Surrogate-model predictions

compound  space group  system  theory  remark  result
wurtzite gallium nitride  P6_3mc, hexagonal  interstitial Co adjacent to a Sc atom occupying a Ga lattice site  estimated HSE06  shallow levels aren't counted  charge-state transition level (+1/+2) referenced to the VBM 1.33 eV
hafnon (hafnium silicate)  -  Sc atom occupying a Si lattice site adjacent to a Cd atom occupying a Hf lattice site  surrogate HSE06  shallow levels aren't counted  charge-state transition level (-1/0) referenced to the VBM 0.84 eV
α-germanium  -  Te substitutional adjacent to a C substitutional  ML-estimated HSE06  shallow levels aren't counted  charge-state transition level (0/+1) referenced to the VBM 0.5 eV
wurtzite aluminum nitride  -  Na atom occupying an Al lattice site adjacent to a B atom occupying an Al lattice site  estimated HSE06  shallow levels aren't counted  charge-state transition level (-2/-1) referenced to the VBM 2.12 eV
2H-tungsten diselenide  -  interstitial H adjacent to a Ga atom occupying a W lattice site  ML-estimated HSE06  shallow levels aren't counted  charge-state transition level (-1/0) referenced to the VBM 0.21 eV
wurtzite zinc oxide  -  Zr atom occupying a Zn lattice site adjacent to an Y atom occupying a Zn lattice site  ML-HSE06  shallow levels aren't counted  charge-state transition level (+2/+3) referenced to the VBM 2.22 eV
m-zirconia  -  In atom occupying a Zr lattice site adjacent to a Ge atom occupying a Zr lattice site  estimated HSE06  shallow levels aren't counted  charge-state transition level (0/+1) referenced to the VBM 0.53 eV
beta-silicon nitride  -  N vacancy adjacent to a Se atom occupying a N lattice site  surrogate HSE06  shallow levels aren't counted  charge-state transition level (-1/0) referenced to the VBM 4.35 eV